compound, space group, theory, electron effective mass [electron masses]
Mg1 O6 W2, "Pbcn, orthorhombic", ML-r2SCAN+U, 4.5
As1 Ga1 H3 Nd1 O7, "Pm, monoclinic", ML-r²SCAN, 0.50
Ra2Zn2P3, C2/m, ML-r2SCAN+rVV10, 0.42
CdSiN2, Pna21, "ML-r2SCAN, without spin-orbit coupling, over all directions", 0.31
Al1 Bi2 Cl1 Te4, "C2/m, monoclinic", ML-r2SCAN+rVV10, 0.28
Ga2 Hg1 Se2, "R-3m, rhombohedral", "ML-r2SCAN, over all directions", 0.250
LiMgPO4, P31c, ML-r²SCAN, 0.56
As1 In1 O4, "Cmcm, orthorhombic", ML-r²SCAN, 0.31